TaRu2O6 (#162) by ML-r2SCAN+U -> largest spin magnetic moment in an atom-centered sphere 0.85 Bohr magnetons
Ga2CoZr5 (#160) by ML-r²SCAN -> largest spin magnetic moment in an atom-centered sphere 0.94 Bohr magnetons
Au4MnGe2 (#166) by ML-r²SCAN -> largest spin magnetic moment in an atom-centered sphere 4.11 Bohr magnetons
Ag8Re2ScGd (#47) by ML-r²SCAN -> largest spin magnetic moment in an atom-centered sphere 7.03 Bohr magnetons
Co9V2Sc (#142) by ML-r²SCAN -> largest spin magnetic moment in an atom-centered sphere 1.84 Bohr magnetons
TiULiS4 (#74) by ML-r²SCAN -> largest spin magnetic moment in an atom-centered sphere 1.83 Bohr magnetons
MnLa4Te7 (#8) by ML-r2SCAN+rVV10 -> largest spin magnetic moment in an atom-centered sphere 4.45 Bohr magnetons
TaCrMg2O6 (#87) by ML-r2SCAN+U -> largest spin magnetic moment in an atom-centered sphere 2.38 Bohr magnetons
BaCu2SnSe4 (P3121) by ML-r2SCAN+rVV10 -> largest spin magnetic moment in an atom-centered sphere 0.43 Bohr magnetons
Mo2YMgO8 (#82) by ML-r2SCAN+U -> largest spin magnetic moment in an atom-centered sphere 0.43 Bohr magnetons
CuLaGe3 (#107) by ML-r²SCAN -> largest spin magnetic moment in an atom-centered sphere 0.30 Bohr magnetons
KOsP2O8 (#147) by ML-r²SCAN -> largest spin magnetic moment in an atom-centered sphere 1.34 Bohr magnetons
Cu2YSi2 (#7) by ML-r²SCAN -> largest spin magnetic moment in an atom-centered sphere 0.24 Bohr magnetons
Ni3Al (I-42m) by ML-r²SCAN -> largest spin magnetic moment in an atom-centered sphere 0.47 Bohr magnetons
RuFe3Mn4 (#123) by ML-r²SCAN -> largest spin magnetic moment in an atom-centered sphere 3.55 Bohr magnetons
RuFrF6 (#166) by ML-r²SCAN -> largest spin magnetic moment in an atom-centered sphere 1.62 Bohr magnetons
NbFe2Rh3 (C2/m) by ML-r²SCAN -> largest spin magnetic moment in an atom-centered sphere 3.12 Bohr magnetons
MnMg4N4 (#2) by ML-r²SCAN -> largest spin magnetic moment in an atom-centered sphere 2.24 Bohr magnetons
FeThLi4O6 (#13) by ML-r2SCAN+U -> largest spin magnetic moment in an atom-centered sphere 3.43 Bohr magnetons
AlCoNi2C (#123) by ML-r²SCAN -> largest spin magnetic moment in an atom-centered sphere 1.02 Bohr magnetons
Ga3MnY3Si2 (#189) by ML-r²SCAN -> largest spin magnetic moment in an atom-centered sphere 3.46 Bohr magnetons
Cs3Pa2Al3FeTe15 (P21/c) by ML-r²SCAN -> largest spin magnetic moment in an atom-centered sphere 3.35 Bohr magnetons
CrRh9Zn2 (P4/mmm) by ML-r²SCAN -> largest spin magnetic moment in an atom-centered sphere 2.47 Bohr magnetons
CuCoBa2S (#12) by ML-r²SCAN -> largest spin magnetic moment in an atom-centered sphere 1.55 Bohr magnetons
MgMn2Zn8Ru (Pbam) by ML-r²SCAN -> largest spin magnetic moment in an atom-centered sphere 3.70 Bohr magnetons
In3IrY4 (#139) by ML-r²SCAN -> largest spin magnetic moment in an atom-centered sphere 0.28 Bohr magnetons
Ni3Al3Mn4N6O18 (#139) by ML-r2SCAN+U -> largest spin magnetic moment in an atom-centered sphere 3.66 Bohr magnetons
Ir7ZrMg24 (#2) by ML-r²SCAN -> largest spin magnetic moment in an atom-centered sphere 0.47 Bohr magnetons
V2TiTe (#131) by ML-r²SCAN -> largest spin magnetic moment in an atom-centered sphere 0.81 Bohr magnetons
MnFe4Se5 (#82) by ML-r2SCAN+rVV10 -> largest spin magnetic moment in an atom-centered sphere 3.80 Bohr magnetons
IrRh6Co (#123) by ML-r²SCAN -> largest spin magnetic moment in an atom-centered sphere 2.25 Bohr magnetons
Cr4NiZnS8 (#216) by ML-r²SCAN -> largest spin magnetic moment in an atom-centered sphere 2.74 Bohr magnetons